## Ti24VMn7 (P-6m2)
ML-r²SCAN results
modulus of elasticity in shear: 48 GPa

## SmNi2Bi2 (P4/nmm)
ML-r²SCAN results
modulus of elasticity in shear: 24 GPa

## Zr10ON10 (P3m1)
ML-r²SCAN results
modulus of elasticity in shear: 136 GPa

## Ba3Al12PbO21 (P2_1/c)
ML-r²SCAN results
modulus of elasticity in shear: 50 GPa